These calculated values have been blurred a little, so none is exact

| Crystal | Space group | System | Functional | Remark | Result |
|---|---|---|---|---|---|
| polar orthorhombic HfO2 | - | Zr_Hf substitution | approximate HSE06 | - | energy of the 0/-1 transition above the valence band top 5.63 eV |
| α-quartz SiO2 | - | one B atom in place of a host Si atom and the P-on-Si substitution side by side | approximate HSE06 | - | transition level above valence band (+1/0) 0.36 eV |
| baddeleyite (ZrO2) | - | Sc on Zr's site next to Sc on Zr's site | approximate HSE06 | - | 0/-2 charge-state transition energy above the VBM 1.12 eV |
| wurtzite GaN | P63mc | B substituting for Ga directly beside a single Cd atom replacing Ga | approximate HSE06 | - | transition level above valence band (0/-1) 0.87 eV |
| Hf0.5Zr0.5O2 in hafnia's polar orthorhombic form, with Hf and Zr in alternate (001) planes | - | La on the Zr sublattice immediately neighbouring a vacancy on the O sublattice | approximate HSE06 | - | transition level above valence band (0/-1) 4.37 eV |
| crystalline InGaZnO4, with Ga and Zn ordered in rows | - | gallium vacancy beside tungsten at an indium site | approximate HSE06 | W_In–v_Ga(0) can rearrange into a lower defect; W_In–v_Ga can rearrange into a lower defect | transition level above valence band (+1/0) 0.64 eV |
| bulk hexagonal BN | - | Mg on B's site next to N on B's site | approximate HSE06 | Mg_B–N_B(-2) has rearranged away from the named sites; some electrons of Mg_B–N_B(-2) may be the host's own; the host may rearrange around Mg_B–N_B(-2) | thermodynamic charge transition level (-1/-2) from the valence band 5.01 eV |
| β-Ga2O3 | - | nearest-neighbor pair of a hydrogen interstitial and a lithium atom occupying a gallium site | approximate HSE06 | - | position of the +1/0 level above the VBM 0.88 eV |